# Learned estimates of DFT results for real and hypothetical materials (not first-principles results)

* amorphous Si0.9Hf0.1O1.22N0.52 on GaN: ML-r2SCAN with hybrid band edges (remark: a learned potential made the glass; this method failed a lab check) CBO (barrier for electrons) 3.14 eV
* orthorhombic Ba2 Co4 Na3 S6 (space group Pnma), (100) slab: an ML model of the study of adsorption in HSE06+D4 (starting from r2SCAN's structures) adsorption energy E_ads of CO calculated using HSE06 with the D4 dispersion correction -1.10 eV